Estimates for ideal, clean interfaces

{"compound": "tetragonal Ni2B (101) grown on monoclinic Bi2In4S9 (100)", "method": "estimated r²SCAN+rVV10", "remark": "this method failed a lab check: work of separation", "interface separation energy [J/m^2]": 1.25}
{"compound": "hexagonal Sc5Si3 (10-10) grown on rhombohedral RbLaO2 (10-14)", "method": "estimated r²SCAN+rVV10", "remark": "this method failed a lab check: work of separation", "interface separation energy [J/m^2]": 1.18}
{"compound": "CuZn (110) deposited on N-ended TaN (10−12) (tungsten carbide structure)", "method": "estimated r²SCAN+rVV10", "remark": "this method has passed no lab check, and failed one on pairs that react", "work of interfacial separation per unit area [J/m^2]": 1.76}
{"compound": "hexagonal Cr2AlC (0001) grown on cubic ZrRh3 (100)", "method": "estimated r²SCAN+rVV10", "interface separation energy [J/m^2]": 5.61}
{"compound": "fcc Co (111) grown on trigonal GeO2 (10-10)", "method": "estimated r²SCAN+rVV10", "remark": "this method failed a lab check: work of separation", "interface separation energy [J/m^2]": 2.39}
{"compound": "cubic PtSn2 (110) grown on hexagonal La (0001)", "method": "estimated r²SCAN+rVV10", "interface separation energy [J/m^2]": 2.47}
{"compound": "fcc Pt (111) grown on cubic ZnSe (111)B", "method": "estimated r²SCAN+rVV10", "remark": "this method failed a lab check: work of separation", "interface separation energy [J/m^2]": 1.44}
{"compound": "P63/mmc Ru(10-10) on I-42m Cu2ZnGeSe4(101)", "method": "estimated r²SCAN+rVV10", "remark": "this method failed a lab check: work of separation", "interface separation energy [J/m^2]": 3.03}
{"compound": "orthorhombic Ti3B4 (001) grown on α-Ti3AlC2 (0001)", "method": "estimated r²SCAN+rVV10", "interface separation energy [J/m^2]": 3.14}
{"compound": "Pt3Sn(111) on TiSi2(111) (C54 structure)", "method": "estimated r²SCAN+rVV10", "remark": "this method has passed no lab check, and failed one on pairs that react", "work of interfacial separation per unit area [J/m^2]": 3.03}
{"compound": "trigonal CaZn2P2 (0001) grown on cubic BAs (111)A", "method": "estimated r²SCAN+rVV10", "interface separation energy [J/m^2]": 0.55}
{"compound": "I4/mmm MoSi2(001) on R-3m As(0001)", "method": "estimated r²SCAN+rVV10", "interface separation energy [J/m^2]": 0.97}